None of the values below was calculated or measured; each is a machine-learned estimate of what the named method would yield. Some random noise has been added.

With the estimated r2SCAN functional, the relaxed work of separation (impurity left on the energetically preferred surface) for BaF2(111) (fluorite structure) coated with In(101), with C at a dose of 6.1e14 cm^-2 at the boundary (remark: not checked against measurements) works out to 0.4 J/m2.
Evaluating the relaxed adhesion energy (work per area to split the interface, minimized over which surface keeps the impurity) for Ta(110) bonded to molybdenum disilicide-type WSi2(101) with 0.14 ML of B in between (remark: not checked against measurements) with estimated r2SCAN gives 4.0 J/m2.
Note that the estimated r2SCAN+rVV10 relaxed work of separation (impurity left on the energetically preferred surface) for the RuAl(110)/MoB2(10-14) (rhombohedral MoB2 structure) interface with 1.3e15 atoms/cm² of B (remark: this method has passed no lab check, and failed one on pairs that react) is 3.78 J/m².
The estimated r2SCAN value of the interface segregation energy (referenced to the dopant inside the semiconductor, negative if the best interface site attracts it) for the Hf interstitial at the Si(110) face beneath a layer of Sr5Ge3 (remark: an idealized interface) is -2.0 eV.
Within estimated HSE06, the pairing energy (isolated neutral defects minus neutral pair, positive if bound) for SiGe (F-43m) with the Ni interstitial sitting right next to one Sr atom in place of a host Ge atom comes to 2.54 eV.
The estimated r2SCAN functional places the segregation energy (best interface site versus semiconductor bulk, negative values favour pile-up) for a single Co interstitial at the Rh/Si(001) interface (remark: an idealized interface) at -1.5 eV.
When Sb substituting for La directly beside the V_La defect in hexagonal La2O3 is treated with estimated HSE06, the pair dissociation energy (energy needed to split the neutral pair into isolated neutral defects) is about 3.6 eV.
The value we adopt for the estimated r2SCAN solute segregation energy (energy with the dopant at its preferred interface site less that with it in the semiconductor) of As at a site normally held by Si placed at the Lu5Si3 (relaxed from COD 7222809)-on-Si(001) interface (remark: an idealized interface) is -1.0 eV.
In estimated HSE06, the interstitial binding energy (relative to the existing neutral cluster and a distant neutral interstitial, positive if bound) associated with the defect in Ge made by adding the Fe_i defect to a single Sn2V defect is 2.61 eV.
For the neutral-pair binding energy (positive when the pair is more stable than its separate neutral parts) for a single Cd atom replacing Al paired with Te at a site normally held by O at nearest-neighbour distance in θ-Al2O3, the estimated HSE06 value is 1.2 eV.
When a pair of adjacent defects in SiGe comprising Ru on the Si sublattice and Ni occupying one Ge site is treated with estimated HSE06, the binding energy (energy released when two neutral defects form a neutral pair) is 0.3 eV.
We consider bulk 2H-MoS2 with Bi on the S sublattice sitting right next to the Au interstitial, for which the estimated HSE06 neutral-pair binding energy is 0.42 eV.
With the estimated HSE06 functional, the pair binding energy (energy of the isolated neutral defects minus that of the neutral pair) for Pt substituting for Ge immediately neighbouring one Se atom in place of a host Ge atom in germanium works out to about 1.55 eV.
Estimated r2SCAN+rVV10 | Pt(001) on La2SiO5(100) (X1 oxyorthosilicate structure) with B at an areal density of 3.8 nm^-2 between them (remark: this method failed a lab check: a work of adhesion's change between two substrates) | relaxed separation energy per unit area | 1.48 J/m2
In estimated r2SCAN, the interfacial segregation energy associated with the Zn interstitial in the interfacial region of RhO2/Ge(111) (remark: an idealized interface) is -3.2 eV.
The estimated r2SCAN bulk-to-interface transfer energy (dopant energy at the best interface site minus that in the semiconductor) for a single B atom replacing Si sitting between the amorphous Ta0.7La0.3O2.2 film and the Si(001) surface (remark: an idealized interface; a learned potential made the glass) is -0.1 eV.
